Output of a DFT surrogate for possibly hypothetical materials (not simulated directly)

## ZrCuLa2 in Cmcm
ML-r2SCAN meta-GGA results
R(550 nm): 62.6 %

## ZrN/Si(111) metal-semiconductor junction, with S segregated at the interface
ML-r²SCAN with HSE06 band edges results
remark: this method failed a lab check
Schottky barrier to the valence band: 0.70 eV